crystal, space group, functional, remark, result
"β-Al1.5In0.5O3/β-AlIn0.5Ga0.5O3 heterojunction, pseudomorphic on β-Ga2O3(001)", -, an ML model of a dielectric-dependent hybrid + spin-orbit coupling, this method failed a lab check, conduction band offset (β-AlIn0.5Ga0.5O3 relative to β-Al1.5In0.5O3) -0.68 eV
orthorhombic BaY2MgAl2Se8, No. 62, ML-HSE06, -, estimated energy gap 2.68 eV
Ce(001)–bixbyite-type In2O3(110) interface, -, ML-r2SCAN+rVV10, this method failed a lab check, separation work 3.13 J m⁻²
BL AlTe3, -, ML-r2SCAN+rVV10, this method failed a lab check, work of adhesion (W_ad) 0.293 J m⁻²